# Surrogate-model predictions for known or invented materials (not calculations)

[ML-r2SCAN] AuW gate electrode on amorphous ZrO2, with 7 interfacial O atoms per nm² (remark: a learned potential made the glass; this method failed a lab check): effective workfunction Φ_eff = 5.1 eV
[ML-r2SCAN+rVV10] 25.7In2O3·21.3Al2O3·32.4WO3·20.6ZnO glass (remark: a learned potential made the glass): volumetric mass density = 5.9 g/cc
[ML-HSE06] Si7Sb7Te11S75 glass (remark: a learned potential made the glass): estimated bandgap energy with band tails omitted = 2.2 eV
[ML-r2SCAN] RbGaSbH (P3m1): static ε_r = 11
[ML-HSE06 with spin-orbit coupling where it matters, averaged at 300 K, over all directions] TlInO2 (I4/mcm): direction-averaged hole mass from HSE06 = 0.7 m0
[ML-r2SCAN+rVV10] C20H12Ba3W2O12 (P-1): shear modulus = 13 GPa
[ML-rev-vdW-DF2] Ce8Ta2N7 (Pbcm): estimated band gap E_g = 0.0 eV
[ML-r2SCAN] Ta3W2Cu4 (100) (I4/mmm): work function Φ = 4.1 eV
[ML-r2SCAN] Cd3Nb gate electrode on amorphous Al2O3 (remark: a learned potential made the glass): rigid work of separation = 0.6 J m-2
[ML-r2SCAN on a learned potential's paths] KCo2Se3 (P2_1/m), K vacancy hopping, ion charge: 2, path: the easiest: diffusion energy barrier = 0.5 eV
[ML-G0W0 with spin-orbit coupling] K2TcOCl5 (Pnma): estimated band gap E_g = 3.1 eV
[ML-r2SCAN with HSE06's shift] 43.9HfO2·40.5TiO2·15.6Al2O3 glass (remark: a learned potential made the glass; this method failed a lab check): estimated Tauc optical gap = 4.3 eV